Surrogate-model predictions

{"formula": "theta-Al2O3", "case": "Ca_Al-Hf_Al pair", "xc": "ML-HSE06", "remark": "shallow levels aren't counted", "transition level above valence band (+1/0) [eV]": 0.49}
{"formula": "o-HfO2", "sg": "Pca21", "case": "N on O's site next to interstitial Fe", "xc": "estimated HSE06", "pair binding energy at total charge +7 [eV]": -1.34}
{"formula": "4H-SiC", "sg": "P63mc", "case": "single Se atom replacing Si immediately neighbouring Ga at a site normally held by Si", "xc": "ML-HSE06", "remark": "shallow levels aren't counted", "(0/-1) level measured from the valence band maximum [eV]": 2.62}
{"formula": "silicon", "case": "complex of one Cl atom in an interstitial position and an extra Li atom between lattice sites at nearest-neighbour separation", "xc": "surrogate HSE06", "binding energy of the complex formed via Cl_i(0) + Li_i(+1) + e⁻ → Cl_i–Li_i(0) [eV]": 0.68}